None of the values below was calculated or measured; each is a machine-learned estimate of what the named method would yield. Some random noise has been added.

With the surrogate DFT-r2SCAN functional, the separation energy per unit area (after relaxation, impurity kept on the side that minimizes the energy) for the Pt (111)/corundum-type Al2O3 (0001) interface after the addition of 7.7 hydrogen atoms per square nanometre (remark: not checked against measurements) works out to 1.1 J m-2.
Our surrogate r²SCAN+rVV10 estimate of the relaxed work of separation for the interface between Os (0001) and ZnO (10-10) containing 9.9e14 atoms/cm² of nitrogen (remark: this method failed a lab check: a work of adhesion's change between two substrates) is about 0.97 J m-2.
For an interface holding an amount of fluorine equivalent to 0.35 ML between Zn (0001) and Li2O (110) (remark: this method failed a lab check: a work of adhesion's change between two substrates), the relaxed work of separation (cost per unit area of detaching the film, with the impurity on the more favourable face) at the surrogate r²SCAN+rVV10 level of theory is 1.5 J m-2.
The surrogate r²SCAN+rVV10 prediction for the relaxed work of adhesion of CoSi (001) coated with Tl (0001), with oxygen at 11.5 atoms per nm² at the boundary (remark: this method has passed no lab check, and failed one on pairs that react) is 1.3 J m-2.
The surrogate DFT-r2SCAN number for the relaxed interfacial work of separation of MgF2 (110) coated with Al3Sc (111), with 0.44 ML of carbon at the boundary (remark: not checked against measurements) is 0.57 J m-2.
With surrogate DFT-r2SCAN, the relaxed adhesion energy (work per area to split the interface, minimized over which surface keeps the impurity) for the Sn (100)/B-terminated ScB2 (0001) stack with 9.9 atoms of oxygen per square nanometre between the layers (remark: not checked against measurements) is about 0.5 J m-2.
The relaxed work of separation (impurity left on the energetically preferred surface) that surrogate r²SCAN+rVV10 assigns to Li2SiO3 (100) covered first with 4.0e14 boron atoms per square centimetre and then with Tl (0001) (remark: this method failed a lab check: a work of adhesion's change between two substrates) is 0.30 J m-2.
The predicted relaxed film-substrate work of separation for the Pt (111)/Ti-terminated Ti2AlC (0001) stack with 5.3 magnesium atoms per square nanometre between the layers (remark: this method has passed no lab check, and failed one on pairs that react), using surrogate r²SCAN+rVV10, is about 5.52 J m-2.
For the Co (0001)-on-baddeleyite-type ZrO2 (001) interface carrying 0.60 ML of fluorine (remark: this method failed a lab check: a work of adhesion's change between two substrates), the relaxed film-substrate work of separation expected from surrogate r²SCAN+rVV10 is 1.3 J m-2.
The surrogate r²SCAN+rVV10 relaxed work of separation (impurity left on the energetically preferred surface) for TiN (001) on Mo-terminated Mo2B (001) with sulfur at an areal density of 9.8 nm^-2 where the two meet (remark: this method has passed no lab check, and failed one on pairs that react) is 1.4 J m-2.
The work of separation (relaxed separated slabs minus the joined interface, per unit area, with the impurity on its preferred side) that surrogate DFT-r2SCAN assigns to Ag (111) in contact with YF3 (111) across an interface containing 6.7 atoms of zirconium per square nanometre (remark: not checked against measurements) is 1.4 J m-2.
Surrogate DFT-r2SCAN predicts the work of separation (relaxed separated slabs minus the joined interface, per unit area, with the impurity on its preferred side) for Os (0001) on C54-type TiSi2 (010) with fluorine at 0.31 monolayer coverage trapped beneath the film (remark: not checked against measurements) to be 1.7 J m-2.
The table lists the surrogate r²SCAN+rVV10 relaxed work of separation for Ir (001) bonded to IrO2 (101) with a sheet density of 1.2e15 hydrogen atoms per cm² in between (remark: this method has passed no lab check, and failed one on pairs that react) as 1.8 J m-2.
When the interface between TiN (001) and Zr-terminated ZrB2 (0001) containing 0.59 ML of magnesium (remark: not checked against measurements) is treated with surrogate DFT-r2SCAN, the relaxed separation energy per unit area is about 1.0 J m-2.
Surrogate DFT-r2SCAN predicts the relaxed adhesion energy (work per area to split the interface, minimized over which surface keeps the impurity) for a layer of Ni (111) on a substrate of LiTaO3 (11-20) with carbon at a dose of 6.2e14 cm^-2 sandwiched between them (remark: not checked against measurements) to be 0.8 J m-2.
In surrogate r²SCAN+rVV10, the interfacial work of separation associated with a film of CuAu (101) on LaAlO3 (10-10) with an amount of oxygen equivalent to 0.29 ML at the interface (remark: this method failed a lab check: a work of adhesion's change between two substrates) is about 1.4 J m-2.
For Au (001) on bixbyite-type In2O3 (110) with sulfur at an areal density of 11.0 nm^-2 where the two meet (remark: not checked against measurements), surrogate DFT-r2SCAN gives the work of adhesion (energy per area to part the interface into relaxed surfaces, leaving the impurity where the energy is lower) as about 0.4 J m-2.
